CrO3 (Pmc21) by ML-HSE06 => estimated bandgap 3.22 eV
CoP2O7 (P21) by ML-r²SCAN => electron effective mass m* 4.2 m0
cubic NaCl(100) on a cubic SrTiO3(100) substrate, fit 3 by ML-r2SCAN+rVV10 with HSE06 band edges => VBM of the film relative to the substrate -0.28 eV
monolayer GeS on Fe(100) by ML-r2SCAN+rVV10 => unrelaxed interfacial cleavage energy 3.58 J m⁻²
Pt-Pd compound Pt5Pd7 (C2/m) by ML-r²SCAN => plasma energy 5.49 eV
Ba3Al4In2As8 (barium aluminum indium arsenide) (P-1) by ML-r2SCAN+rVV10 => enthalpy of formation -0.85 eV/atom
Si(001) with a MgEr overlayer, with Ti segregated at the interface by ML-r2SCAN with HSE06 band edges (remark: this method failed a lab check; 4f levels left out) => barrier height ΦBn 0.15 eV
glassy Nb16.3Ga15.3Sn1.7O66.8 by ML-r²SCAN (remark: a learned potential made the glass) => εs 15.1